Surrogate-model predictions

crystal; space group; case; functional; remark; result
4H-SiC; -; nearest-neighbour pair of interstitial Ni and the K_i defect; ML-HSE06; shallow levels aren't counted; transition level below conduction band (+2/+1) 2.59 eV
w-AlN; -; nearest-neighbor pair of a Si_Al substitution and a Fe_Al substitution; ML-estimated HSE06; shallow levels aren't counted; +1/0 level below the conduction band minimum 2.86 eV
diamond-cubic Ge; -; interstitial Li atom as a nearest neighbour of the Sb_Ge substitutional defect; ML-estimated HSE06; shallow levels aren't counted; +2/0 transition level relative to the CBM (downward) 0.11 eV
zinc-blende GaSb; -; Lu-on-Ga substitution and the Ni-on-Ga substitution on neighbouring sites; estimated HSE06; shallow levels aren't counted; transition level below conduction band (0/-1) 0.73 eV
tetragonal SrTiO3; -; Al_Sr-Si_O complex; ML-estimated HSE06; shallow levels aren't counted; +3/+1 thermodynamic level below the CBM 0.97 eV
cubic Y2O3; Ia-3; nearest-neighbor pair of a Cu_i interstitial and C at an O site; ML-predicted HSE06; shallow levels aren't counted; transition level below conduction band (+1/0) 2.78 eV
wurtzite GaN; -; one Fe atom in an interstitial position and Cl substituting for N on neighbouring sites; estimated HSE06; shallow levels aren't counted; E_C − ε(+3/+2) 1.83 eV
monoclinic Ga2O3; -; substitutional selenium on the oxygen sublattice beside scandium substituting for gallium; estimated HSE06; shallow levels aren't counted; energy of the +4/+2 transition below the conduction band bottom 3.45 eV